Rough figures, taken from calculations and perturbed at random

According to approximate hybrid DFT (HSE06), the (Cl(C) + N(i)) complex in 4H-SiC (remark: N_i can rearrange into a lower defect) has a complex binding energy ((Cl(C)–N(i)) (q = 0) from Cl(C) (q = +1) + N(i) (q = -1), energy released on pairing) of 2.53 eV.